Estimated by a model fitted to DFT

3C-SiC (space group F4̄3m, #216), antimony substituting for silicon next to the vanadium interstitial by ML-HSE06 (remark: shallow levels aren't counted) => charge-state transition level (+/0) under the CBM 0.2 eV
monoclinic HfO2 (space group P21/c), N on O's site next to interstitial N by estimated HSE06 (remark: shallow levels aren't counted) => E_C − ε(+2/+1) 3.58 eV